Surrogate-model predictions

P42/mnm IrO2(101) on Fd-3m LiZn(100) by surrogate r2SCAN+rVV10 -> W_sep 3.26 J/m²
I4/mcm Mo5Si3(110) on Pm-3m MgAu(110) by surrogate r2SCAN+rVV10 -> W_sep 2.59 J/m²
Sr2Sn (100)/GdScO3 (110) junction by surrogate r2SCAN+rVV10 -> W_sep 1.56 J/m²
Sb2Te (0001)/CuMnAs (100) junction by surrogate r2SCAN+rVV10 -> W_sep 1.11 J/m²